Surrogate-model predictions

[surrogate r2SCAN] 3C-SiC, diffusion of interstitial In, q = 0: migration barrier = 1.81 eV